Machine-learning estimates, not calculations

Task: estimate the ML-estimated r2SCAN+rVV10 result for P-421m BaSe3(001) on R-3m BaGeF6(10-10).
Answer: work of separation W_sep 0.33 J m-2